compound  symmetry  method  remark  result
Ga<sub>0.9375</sub>In<sub>0.0625</sub>As–Ga<sub>0.25</sub>Al<sub>0.75</sub>As heterointerface on a (110) In<sub>0.125</sub>Al<sub>0.875</sub>As substrate  -  ML-HSE06 + spin-orbit coupling  this method failed a lab check  electron barrier from the first layer into the second 0.48 eV
Si<sub>0.8</sub>B<sub>0.2</sub>O<sub>1.34</sub>N<sub>0.38</sub> glass  -  ML-r²SCAN+rVV10  a learned potential made the glass  formation energy -2.39 eV/atom
amorphous B82Al18 oxynitride with 51% N  -  ML-r²SCAN+rVV10  a learned potential made the glass  formation energy -1.74 eV/atom
CuAsH<sub>5</sub>  C2/c  ML-r²SCAN+rVV10 and HSE06  -  static permittivity 6.32